Surrogate-model predictions for materials that may not exist (not calculations).

YC2/AlGaSb2(110) interface by ML-r2SCAN with HSE06 band edges (remark: this method failed a lab check) → barrier height ΦBn 0.3 eV
YAg/InGaP2(110) interface by ML-r2SCAN with HSE06 band edges (remark: this method failed a lab check) → barrier height ΦBn 0.7 eV
Ti4P3/β-Ga2O3(-201) interface by ML-r2SCAN with HSE06 band edges (remark: this method failed a lab check) → barrier height ΦBn -0.2 eV
La2Sn5/4H-SiC(000-1) interface by ML-r2SCAN with HSE06 band edges (remark: this method failed a lab check) → barrier height ΦBn 2.4 eV
Ni2Si on AlN(0001) by ML-r2SCAN with HSE06 band edges (remark: this method failed a lab check) → barrier height ΦBn 2.7 eV
CaGe2/Ga2AsSb(001) interface by ML-r2SCAN with HSE06 band edges (remark: this method failed a lab check) → barrier height ΦBn -0.1 eV
AuCu3/Si(111) interface by ML-r2SCAN with HSE06 band edges (remark: this method failed a lab check) → barrier height ΦBn 0.7 eV
Hf2Si/6H-SiC(000-1) interface by ML-r2SCAN with HSE06 band edges (remark: this method failed a lab check) → barrier height ΦBn 0.8 eV
FeCo2Al/O-terminated diamond(100) interface by ML-r2SCAN with HSE06 band edges (remark: this method failed a lab check) → barrier height ΦBn 3.4 eV
TaMoN/InP(110) interface by ML-r2SCAN with HSE06 band edges (remark: this method failed a lab check) → barrier height ΦBn 0.3 eV
VNi2Ga/H-terminated diamond(110) interface by ML-r2SCAN with HSE06 band edges (remark: this method failed a lab check) → barrier height ΦBn 4.9 eV
Zr3Si2 on O-terminated diamond(111) by ML-r2SCAN with HSE06 band edges (remark: this method failed a lab check) → barrier height ΦBn 3.5 eV